Estimated by a model fitted to DFT

P63/mmc RhTe(10-10) on I4/mmm Y2BiO2(103) / ML-predicted r2SCAN+rVV10 / work of separation per unit area 0.69 J/m²
P-6m2 WC(10-10) on P42/mnm MgTa2O6(100) / ML-predicted r2SCAN+rVV10 (remark: this method failed a lab check: work of separation) / work of separation per unit area 0.87 J/m²